Rough figures, taken from calculations and perturbed at random

CdTe, +4 state of interstitial Hf atoms, zinc-blende by approximate r2SCAN -> migration barrier (in all three dimensions) 1.47 eV
4H-SiC, Cl occupying one C site immediately neighbouring Be occupying one Si site by approximate HSE06 -> binding energy (Fermi level at the conduction band's bottom) 1.96 eV
BN (space group F-43m), N vacancy by approximate HSE06 (remark: v_N can rearrange into a lower defect) -> +3/+2 charge-state transition energy above the VBM 0.87 eV
SiGe, mobile interstitial Na carrying total charge +1, ordered zinc-blende by approximate HSE06 -> migration enthalpy (in all three dimensions) 1.49 eV